| formula | symmetry | case | method | lattice thermal conductivity (c) [W/(m K)] |
|---|---|---|---|---|
| RhMoZnO4 | Imma, orthorhombic | T/K = 300 | ML-r²SCAN+U | 38 |
| TiBi2O5 | Cmc21, orthorhombic | T/K = 300 | ML-r2SCAN | 1.65 |
| TcCu2CoMnZrO8 | Cm, monoclinic | T/K = 300 | ML-r²SCAN+U | 4.0 |
| Mn3SrO8 | C2/m, monoclinic | T/K = 300 | ML-r²SCAN+U | 4.2 |
| Ni2CrNbO6 | R3 | at 300 K | ML-r²SCAN+U | 12.3 |
| FeCsAs | P4/nmm, tetragonal | T/K = 300 | ML-r2SCAN | 1.08 |
| Sc2Ag3YS6 | P-1, triclinic | T/K = 300 | ML-r2SCAN | 0.71 |
| Ca9Sr3Ge4S15O5 | P-1, triclinic | T/K = 300 | ML-r²SCAN+rVV10 | 1.02 |
| NaDy7SiAg8Te14S3 | P-421m, tetragonal | T/K = 300 | ML-r²SCAN+rVV10 | 0.55 |
| VO | Cccm, orthorhombic | T/K = 300 | ML-r²SCAN+U | 60 |
| In2Te2S | C2/m | at 300 K | ML-r²SCAN+rVV10 | 1.55 |
| Mo7Lu3Y2N19 | Pmc21, orthorhombic | T/K = 300 | ML-r2SCAN | 3.27 |
| MnGeO4 | I-4m2 | at 300 K | ML-r²SCAN+U | 18.8 |
| IrCrBa2O6 | P2221, orthorhombic | T/K = 300 | ML-r²SCAN+U | 3.33 |
| Y7Zn3CuTe12S2 | P-1 | at 300 K | ML-r2SCAN | 1.05 |
| Co2GeO4 | R-3m, rhombohedral | T/K = 300 | ML-r²SCAN+U | 24.5 |
| Mn5Si3O12 | I41/acd, tetragonal | T/K = 300 | ML-r²SCAN+U | 3.31 |
| KBaScO3 | Cmce | at 300 K | ML-r²SCAN+U | 2.52 |
| Pb9Mn4Ti2Hf3O27 | R3, rhombohedral | T/K = 300 | ML-r²SCAN+U | 1.46 |
| NiCu5O6 | C2/m, monoclinic | T/K = 300 | ML-r²SCAN+U | 14.7 |
| Al2(SeO4)3 | R-3 | at 300 K | ML-r2SCAN | 2.14 |
| BiInCsSe7S5 | P1, triclinic | T/K = 300 | ML-r²SCAN+rVV10 | 0.39 |
| BeGa4P4S | R3m | at 300 K | ML-r2SCAN | 32.5 |
| GaMn5TiBa4O16 | P2/m, monoclinic | T/K = 300 | ML-r²SCAN+U | 3.06 |
| BaS2 | I4/mcm, tetragonal | T/K = 300 | ML-r²SCAN+rVV10 | 3.02 |
| CaS2 | I4/mcm, tetragonal | T/K = 300 | ML-r²SCAN+rVV10 | 5.0 |
| BaSeO4 | I41/a | at 300 K | ML-r2SCAN | 1.31 |
| HgCrBr3Cl3 | Cccm, orthorhombic | T/K = 300 | ML-r²SCAN+U | 0.59 |
| IrNd2O6 | P21/c, monoclinic | T/K = 300 | ML-r2SCAN | 2.99 |
| ordered Ba0.75Ca0.25MgF4 | C2/c, monoclinic | T/K = 300 | ML-r2SCAN | 1.14 |
| ZnSiTeO6 | P42nm, tetragonal | T/K = 300 | ML-r2SCAN | 17.3 |
| CuMn2As2O8 | P-1, triclinic | T/K = 300 | ML-r²SCAN+U | 5.3 |